ML estimates for known or invented materials

monoclinic Hf2TeS2 (Pm) | ML-r2SCAN+rVV10 | elastic tensor component C33 92 GPa
hexagonal Rb3TeF8 (P6422) | ML-r2SCAN | predicted derivative of the smallest direct gap with respect to ln V 0.1 eV
triclinic MnGa2Se2S2 (P1) | ML-r2SCAN | highest infrared intensity among the vibrational modes 352 km/mol
Li2Co2PdPtS8 (P21/c), Pt vacancy, in the growth that favours it most | ML-r2SCAN with HSE06 band edges (remark: further charges may be stable) | E_form at the VBM (q = -1) 3.6 eV
orthorhombic Al10Ga6FeNi5 (Amm2) | ML-r2SCAN | absorption cross section per unit volume of a small sphere in water from 700 to 1350 nm 3.9 μm²/μm³
monoclinic Rb2Hg2Te2S (C2/m) | ML-r2SCAN+rVV10 and r2SCAN | max. polar LO freq. 305 cm^-1
cubic Ba6Gd3Al9Fe5 (P213) | ML-r2SCAN | N(E_F) 0.52 per eV per atom
orthorhombic O2PdAl (Fmm2) | ML-r2SCAN | DOS at E_F 0.12 per eV per atom
rhombohedral LaTi2Si6Se9S (R-3) | ML-r2SCAN | vibrational free energy at 600 K -140 meV/atom
orthorhombic CaY2Zn2AgIn3 (Amm2) | ML-r2SCAN | E_coh per atom 3.0 eV per atom
Li2ZnGeO4 (Pmn21), at 300 K | ML-r2SCAN | lattice thermal conductivity at a grain size of 100 nm 9 W/(m K)
tetragonal Mg11Ga5AgRh (P4/mmm) | ML-r2SCAN | interband ε_2 at 1.5 eV 31
trigonal Zr3Mn3Ga3Si4Ir (P-3m1) | ML-r2SCAN | Pugh's ratio B/G 1.6
monoclinic Cs2RuCl4F2 (Pm) | ML-r2SCAN with spin–orbit coupling | spin-orbit-induced spin splitting in the valence band 0.3 meV
monoclinic Pd6AgBi2 (C2/m) | ML-r2SCAN | interband ε_2 at 1.25 eV 29
orthorhombic Hf12FeO20 (I222) | ML-r2SCAN+U | transverse sound velocity 2.9 km/s
triclinic Sr2LuGa3O10 (P-1) | ML-r2SCAN | zone-center wavenumber ν_LO of the highest longitudinal mode 952 cm^-1
Fd-3m ScNi2(110) on Pm-3m LuPd(111) | ML-r2SCAN+rVV10 | Φ(ScNi2) − Φ(LuPd) 0.6 eV
monoclinic Rb5GeO4 (P21/c) | ML-r2SCAN shifted to the HSE06 gap | photon energy at which the direct absorption coefficient reaches 1 μm⁻¹ 2.0 eV
triclinic Ca2RbO3 (P-1), neutral vacancy on the O sublattice, O-rich | ML-r2SCAN | net moment change -0.2 μB
orthorhombic Mg4Cr4AgIr2 (P212121) | ML-r2SCAN | dip reflectivity R_dip 52 %
tetragonal Zn3Co9P4N8 (I4cm) | ML-r2SCAN | Poisson's ratio 0.30
Fd-3m ScNi2(111) on Fm-3m Au(110), fit 4 | ML-r2SCAN+rVV10 | minimum atom–atom distance between film and substrate 2.6 angstrom
tetragonal ScMg2TaCu2Au2 (P-4m2) | ML-r2SCAN | elastic tensor component C12 53 GPa